- monoclinic Au8SbZn2 in C2/m: ML-r²SCAN ΔEf 0.0 eV/atom
- orthorhombic Ag2Ge3InLaOs4 in P2_12_12_1: ML-r²SCAN ΔEf -0.1 eV/atom
- monoclinic Ca7Cu8MgO16 in C2/m: ML-HSEsol ΔEf -1.9 eV/atom
- monoclinic Na2O6RhSe in C2/c: ML-r²SCAN ΔEf -1.2 eV/atom